Estimated by a model fitted to DFT

We ran ML-predicted r2SCAN on the -1 state of interstitial As in C in Fd-3m (diamond-cubic) and found that its migration enthalpy is 4.72 eV.
When vacancy-mediated vanadium diffusion on the silicon sublattice in 4H-carborundum (2- charge state) is calculated with ML-estimated DFT (r2SCAN), the migration barrier is 3.69 eV.
When vacancy-mediated indium diffusion in ZnO in P63mc (wurtzite, on Zn's site, paired with a vacancy of Zn, charge -1) is calculated with ML-predicted r2SCAN, the migration energy is 1.16 eV.
When migration of interstitial W in Si2N2O in Cmc21 (orthorhombic, charge +1) is calculated with ML-r2SCAN, the migration barrier is 0.85 eV.
When mobile interstitial Sc carrying total charge +3 in TiO2 (anatase) is calculated with ML-r2SCAN, the activation energy for migration is 1.18 eV.
We ran ML-estimated r2SCAN on Lu interstitial, q = +3 in Al2O3 in C2/m (θ-phase) and found that its kinetic barrier to long-range diffusion is 1.61 eV.
When the W interstitial carrying total charge +1 in GeO2 in P42/mnm (rutile) is calculated with ML-HSE06, the activation energy for migration is 1.88 eV.
We ran ML-r2SCAN on migration of interstitial gold in AlAs in F-43m (zinc-blende, charge +1) and found that its migration barrier is 0.44 eV.
When Ar(i), q = 0 in ZrO2 (tetragonal) is calculated with ML-r2SCAN, the migration energy is 1.43 eV.
When the 0 state of interstitial Mn atoms in AlN in P63mc (wurtzite) is calculated with estimated HSE06, the migration barrier is 1.22 eV.
We ran ML-r2SCAN on the Zr interstitial with charge 0 in Si3N4 in P63/m (β-phase) and found that its activation energy for migration is 0.69 eV.
We ran ML-HSE06 on diffusing Ge interstitials with charge +2 in hafnon, HfSiO4 and found that its long-range migration barrier is 0.66 eV.
When Fe migration by the interstitial mechanism in GaN in P63mc (wurtzite, charge 0) is calculated with surrogate r2SCAN, the migration barrier is 0.89 eV.
When Ni_i in charge state +2 in MoS2 in P63/mmc (bulk 2H) is calculated with ML-estimated HSE06, the migration barrier is 1 eV.
When Ni on Ga moving with a neighbouring V_Ga [-2] in Ga2O3 in C2/m (β-phase) is calculated with ML-r2SCAN, the energy barrier for diffusion (excluding formation) is 2.31 eV.
We ran estimated r2SCAN on Fe interstitial with charge 0 in crystalline InGaZnO4, with Ga and Zn ordered in rows and found that its energy barrier for diffusion (excluding formation) is 0.57 eV.
We ran surrogate r2SCAN on Be interstitial [+2] in WSe2 (bulk 2H) and found that its migration barrier is 0.79 eV.
We ran ML-estimated HSE06 on interstitially diffusing W carrying total charge +6 in HfO2 in P21/c (monoclinic) and found that its migration barrier is 2.46 eV.
We ran ML-predicted DFT-r2SCAN on vanadium diffusing interstitially in wurtzite BeO (q = +3) and found that its migration barrier is 1.81 eV.
When Co_i in the +3 charge state in BN in P63/mmc (hexagonal) is calculated with surrogate r2SCAN, the migration barrier is 0.84 eV.
We ran ML-HSE06 on titanium migration by the interstitial mechanism in YOF in R-3m (rhombohedral, charge +2) and found that its long-range migration barrier is 1.58 eV.
When vacancy-assisted Lu on Mg sites (with V_Mg) in the -1 charge state in rock-salt MgO is calculated with ML-estimated r2SCAN, the diffusion barrier is 3.02 eV.
We ran surrogate r2SCAN on O-site Br with an adjacent O vacancy [+3] in La2O3 in P-3m1 (hexagonal) and found that its migration barrier is 1.08 eV.
We ran ML-estimated r2SCAN on interstitial sulfur diffusion in YF3 in Pnma (orthorhombic, charge +2) and found that its long-range migration barrier is 1.17 eV.